Estimates for ideal, clean interfaces

| Formula | Functional | Remark | Work of separation per unit area [J/m2] |
|---|---|---|---|
| Mo2GaC(0001) [P6_3/mmc]/cadmium sulfide (0001)A [P6_3mc] stack | estimated r²SCAN+rVV10 | this method failed a lab check: work of separation | 2.65 |
| Co2Al9(001) [P2_1/c]/silicon(100) [Fd-3m] stack | estimated r²SCAN+rVV10 | this method failed a lab check: work of separation | 2.77 |
| NbAu2(10-10) [P6/mmm]/magnesium chloride (0001) [P-3m1] stack | estimated r²SCAN+rVV10 | this method failed a lab check: work of separation | 0.3 |
| Ta4AlC3(0001) [P6_3/mmc]/titanium hydride (101) [I4/mmm] stack | estimated r²SCAN+rVV10 | - | 4.18 |
| NdZn(110) [Pm-3m]/trinickel phosphide (100) [I-4] stack | estimated r²SCAN+rVV10 | - | 3.05 |
| nickel fluoride (110) [P4_2/mnm]/silver gallium selenide (101) [I-42d] stack | estimated r²SCAN+rVV10 | - | 0.7 |
| K3OI(100) [Pm-3m]/indium fluoride (10-11) [R-3c] stack | estimated r²SCAN+rVV10 | - | 1.87 |
| SrHg(110) [Pm-3m]/indium antimonide (110) [F-43m] stack | estimated r²SCAN+rVV10 | this method failed a lab check: work of separation | 1.14 |
| P42/mnm CoGa3(001) on P21/c NdSe2(100) | estimated r²SCAN+rVV10 | this method failed a lab check: work of separation | 1.31 |
| I4/mmm In(101) on Pnma TaVO5(010) | estimated r²SCAN+rVV10 | this method failed a lab check: work of separation | 0.63 |
| I4/mcm Cr5B3(001) on Pm-3m HfIr3(100) | estimated r²SCAN+rVV10 | - | 6.89 |
| hafnium nitride (100) [Fm-3m]/potassium tantalate (110) [Pm-3m] stack | estimated r²SCAN+rVV10 | this method failed a lab check: work of separation | 1.84 |